## Sc2HfPd5B2 (P4/mbm)
ML-r²SCAN results
predicted band gap: 0.0 eV

## RuCa2P4 (P21/c, no. 14)
ML-r²SCAN results
static dielectric constant: 23

## amorphous SiO2/HfO2 with a mixed-oxide dipole layer (75% Nb, 25% Eu)
ML-r²SCAN results
remark: a learned potential made the glass; this method failed a lab check; the HfO2 is largely crystalline
shift in threshold voltage: -0.21 V

## amorphous Si0.47Zr0.43P0.1O2.05
ML-r²SCAN results
remark: a learned potential made the glass
total dielectric constant (electronic + ionic): 9